Machine-learning estimates.

Within ML-r2SCAN+rVV10, amorphous Ti40La27Ta27W6 oxide (remark: a learned potential made the glass) is found to have a formation energy of -3.3 eV atom⁻¹.
the 4H-SiC/a-Si0.6Hf0.4O2 interface was studied in ML-r2SCAN with hybrid band edges (remark: a learned potential made the glass; this method failed a lab check), where its conduction band offset E_c(Si0.6Hf0.4O2) − E_c(4H-SiC) equals 2.0 eV.
Within ML-r²SCAN, monoclinic Ta5S8 [#12] is found to have a bulk modulus B_0 of 86 GPa.
Within ML-r²SCAN, a neutral titanium-site vacancy in cubic titanium(III) nitride (TiN) [#225] (Ti-rich limit) is found to have an E_f of 2.9 eV.